Estimated by a model fitted to DFT

- m-ZrO$_2$, pair made of a Ti-for-Zr substitution and a vanadium interstitial: ML-estimated HSE06 (remark: shallow levels aren't counted) transition level above valence band (-1/-2) 5 eV
- ZrSiO4 in I41/amd, Ga on Si's site next to S on O's site: ML-HSE06 (remark: shallow levels aren't counted) transition level above valence band (+1/-1) 2.16 eV
- monoclinic Ga$_2$O$_3$, pair made of a Mg-for-Ga substitution and a Cr interstitial: surrogate HSE06 (remark: shallow levels aren't counted) transition level above valence band (+3/+2) 0.23 eV
- m-HfO$_2$, pair made of a C interstitial and a F interstitial: estimated HSE06 (remark: shallow levels aren't counted) transition level above valence band (+3/+1) 2.93 eV
- A-La$_2$O$_3$, pair made of a P-for-La substitution and a Cu interstitial: surrogate HSE06 (remark: shallow levels aren't counted) transition level above valence band (-1/-3) 4.47 eV
- 3C-SiC, pair made of a P-for-C substitution and a F interstitial: ML-estimated HSE06 (remark: shallow levels aren't counted) transition level above valence band (+2/0) 0.28 eV
- cubic diamond (C), pair made of In at a substitutional site and a Mn interstitial: estimated HSE06 (remark: shallow levels aren't counted) transition level above valence band (+1/0) 3.07 eV
- β-Si$_3$N$_4$, pair made of a Fe-for-Si substitution and a Si-site vacancy: ML-predicted HSE06 (remark: shallow levels aren't counted) transition level above valence band (-5/-6) 5.19 eV